Task: estimate the ML-r²SCAN+rVV10 with HSE06 band edges result for the AuAl₂(111)/single-layer ZrSe₃ contact (remark: this method failed a lab check).
Answer: electron barrier 0.28 eV

Task: estimate the ML-r²SCAN+rVV10 with HSE06 band edges result for the Ti₂CCl₂/single-layer WSSe (S side down) contact (remark: this method failed a lab check).
Answer: electron barrier 0.72 eV

Task: estimate the ML-r²SCAN+rVV10 with HSE06 band edges result for the Rh(111)/single-layer GaTe contact (remark: this method failed a lab check).
Answer: electron barrier 0.87 eV

Task: estimate the ML-r²SCAN+rVV10 with HSE06 band edges result for monolayer MoTe2 on Pd(110) (remark: this method failed a lab check).
Answer: electron barrier 0.85 eV

Task: estimate the ML-r²SCAN+rVV10 with HSE06 band edges result for the graphite/single-layer BiOCl contact (remark: this method failed a lab check).
Answer: electron barrier -0.01 eV

Q: What does ML-r²SCAN+rVV10 with HSE06 band edges give for the Mo(110)/single-layer Sb₂Te₃ contact (remark: this method failed a lab check)?
A: The electron barrier is -0.27 eV.

Q: What does ML-r²SCAN+rVV10 with HSE06 band edges give for monolayer WSi2N4 on TiTe2 (remark: this method failed a lab check)?
A: The electron barrier is 2.00 eV.

Q: What does ML-r²SCAN+rVV10 with HSE06 band edges give for the IrO₂(110)/single-layer MoSi₂N₄ contact (remark: this method failed a lab check)?
A: The electron barrier is 1.63 eV.

Q: What does ML-r²SCAN+rVV10 with HSE06 band edges give for the VN(100)/single-layer GaTe contact (remark: this method failed a lab check)?
A: The electron barrier is 0.41 eV.

Q: What does ML-r²SCAN+rVV10 with HSE06 band edges give for the Ag(111)/single-layer GeSe contact (remark: this method failed a lab check)?
A: The electron barrier is 0.84 eV.

Task: estimate the ML-r²SCAN+rVV10 with HSE06 band edges result for the Rh(110)/single-layer PtSe₂ contact (remark: this method failed a lab check).
Answer: electron barrier 1.09 eV

Q: What does ML-r²SCAN+rVV10 with HSE06 band edges give for monolayer PtTe2 on TaC(100) (remark: this method failed a lab check)?
A: The electron barrier is 0.53 eV.